CsRbPdTeO₅ (P2₁/m) by ML-HSE06 -> high-frequency dielectric constant 3.15
Ca₆ScTaCu₂ (Cc) by ML-r2SCAN, quasi-harmonic to first order -> average linear CTE at 300 K (r2SCAN) 15.6 10⁻⁶/K
BaGaSb3 (Cc), temperature: 300 by ML-r2SCAN+rVV10 -> isotopically pure average lattice thermal conductivity at 300 K (r2SCAN, BTE) 0.82 W/(m·K)
La₂ZnZrO₆ (Cmc2₁) by ML-r2SCAN+rVV10 -> formation energy from the elements -3.36 eV atom⁻¹
NaGaBi2 (P212121), neutral Ga vacancy, Ga-rich by ML-r2SCAN -> E_f 1.15 eV
SrHfS3 (I41/amd), Hf vacancy, in the growth that favours it most by ML-r2SCAN+rVV10 with HSE06 band edges (remark: further charges may be stable) -> defect formation energy E^f for a mid-gap Fermi level 2.15 eV
KTi₃Mn₉Ga₇ (P4/mmm) by ML-r2SCAN -> ρ(300 K) 59 μΩ-cm
a-Sn-Ga-Zr-O (cation ratio Sn:Ga:Zr = 63:23:14) by ML-r2SCAN+rVV10 (remark: a learned potential made the glass) -> E_form -2.06 eV atom⁻¹
amorphous gallium-germanium-silicon-antimony-sulfur (47 at.% Ga, 11 at.% Ge, 14 at.% Si, 15 at.% Sb and 13 at.% S) by ML-r2SCAN+D3 (remark: a learned potential made the glass) -> estimated electronic band gap ignoring tail states 1.45 eV
PtGe2 on ZnTe(110) by ML-r2SCAN -> interfacial energy 0.84 J/m2
BaTiO₃(010) (Amm2) with a SrMg(100) (Pm3̄m) overlayer by ML-r2SCAN+rVV10 (remark: this method failed a lab check) -> interface separation energy 1.74 J/m2
NiMnSi₂O₆(1 0 0) surface (P2₁/c) by ML-r2SCAN+U -> surface energy 1.08 J/m2
Fr2SnBi2 (Ibam), temperature: 300 by ML-r2SCAN+rVV10 -> isotopically pure average lattice thermal conductivity at 300 K (r2SCAN, BTE) 0.41 W/(m·K)
MoO₃(100) (molybdite type) with a Pd(001) overlayer by ML-r2SCAN+rVV10 with HSE06 band edges -> electron barrier height 0.41 eV
monolayer PtTe2 on 1T-TaS2 by ML-r2SCAN+rVV10 -> ideal work of separation (unrelaxed) 0.32 J/m2
a-Si-Na-Al-Y-O (cation ratio Si:Na:Al:Y = 54:24:15:7) by ML-r2SCAN (remark: a learned potential made the glass) -> εs 6.18